# ML estimates for materials that may not exist (not simulated directly)

At the ML-r2SCAN+D3 level, amorphous gallium-antimony-selenium (6 at.% Ga, 29 at.% Sb and 65 at.% Se) (remark: a learned potential made the glass) shows an energy of formation (E_form) of -0.21 eV atom⁻¹.

At the ML-r2SCAN level, TmCrGe (I4/mmm) shows a G of 61 GPa.

According to ML-r2SCAN with HSE06's shift, amorphous (Al0.82B0.18)2O3 (remark: a learned potential made the glass; this method failed a lab check) has an estimated Tauc band gap of 5.90 eV.

At the ML-r2SCAN level, a stack with a mixed oxide of dysprosium (50%) and holmium (50%) between amorphous SiO2 and amorphous HfO2 (remark: a learned potential made the glass; this method failed a lab check; the HfO2 is largely crystalline) shows a V_t shift of -0.361 V.

According to ML-r2SCAN and r2SCAN+rVV10, tetragonal ordered Cs0.2K0.8Br (P4_2/mnm) has a high-frequency dielectric constant of 2.46.

According to ML-r2SCAN, amorphous SiO2/HfO2 with an oxide layer of 75% Ca and 25% B (remark: a learned potential made the glass; this method failed a lab check; the HfO2 is largely crystalline) has a V_t shift of -0.719 V.

At the ML-r2SCAN level, cubic Bi8 N7 Se1 (Fm-3m) shows an orientation-averaged linear expansion coefficient α(300 K) of 15.9 ppm/K.

According to ML-r2SCAN, orthorhombic Cd1 O4 S1 (Cmcm) has a direction-averaged phonon thermal conductivity of the isotopically pure crystal at 300 K from the Boltzmann transport equation with r2SCAN of 2.11 W m-1 K-1.

According to ML-DD-r2SCANH, tetragonal Be5 N4 Sr1 (I-4) has an estimated VBM–CBM gap of 4.28 eV.

According to ML-r2SCAN, amorphous Al25.4Si14.9O43.6N16.1 (remark: a learned potential made the glass) has a static relative permittivity ε_r of 7.9.

According to ML-r2SCAN, the (001) surface of Zr(AsO4)F (C2/m) (from the bulk band edges) has a VBM depth below vacuum of 9.87 eV.

At the ML-RPBE level, a tetragonal Fe3 Mn1 Ti4(001) slab (I-4m2) shows an adsorption energy of atomic hydrogen at the GGA-RPBE level of -0.67 eV.

At the ML-r2SCAN level, amorphous Ge53Ta47 oxide (remark: a learned potential made the glass) shows a static relative permittivity ε_r of 11.0.

At the ML-r2SCAN+rVV10 level, tetragonal Rh1 Zr1 (P4/mmm) shows an enthalpy of formation of -0.79 eV atom⁻¹.

At the ML-r2SCAN level, CsKNa2La4V4O16 (P2) shows a m_e* of 7.8 m_0.

At the ML-HSE06 level, a hexagonal Ge1 Rb2 Se4(0001) slab (P622) (from the bulk band edges) shows a VBM depth below vacuum of 4.86 eV.

According to ML-r2SCAN+rVV10, amorphous Ge26Te69Se5 (remark: a learned potential made the glass) has a formation energy relative to the pure elements of 0.06 eV atom⁻¹.

According to ML-r2SCAN with HSE06 band edges, ScNi2Ga on top of GaP(001) (remark: this method failed a lab check) has an n-type SBH of 0.88 eV.

According to ML-r2SCAN, tetragonal Co4 Ir1 Pt1 (P4/mmm) has a G of 109 GPa.

At the ML-HSE06+SOC level, the InAs/In0.5Ga0.5As0.25P0.3125Sb0.4375 heterojunction on InP(001) (remark: this method failed a lab check) shows a conduction band discontinuity ΔE_c (positive if higher in In0.5Ga0.5As0.25P0.3125Sb0.4375) of 0.56 eV.

At the ML-r2SCAN+rVV10 level, R-3m KDyS2(10-11) on P-3m1 Pr2O2S(0001), fit 2 (remark: this method failed a lab check) shows an ideal work of separation of 0.54 J m-2.

According to ML-r2SCAN+rVV10, P2/c InNbO4(010) on P-3m1 TiS2(0001) (remark: this method failed a lab check) has an ideal work of separation of 0.39 J m-2.

At the ML-r2SCAN level, tetragonal Mg1 Rh4 Si1 Zn2 (P4/mmm) shows a resistivity ρ at 300 K of 4.32 μΩ-cm.

At the ML-r2SCAN+rVV10 level, hexagonal YSi2(11-20) on a cubic BaSnO3(100) substrate (remark: this method failed a lab check) shows an ideal work of separation of 1.88 J m-2.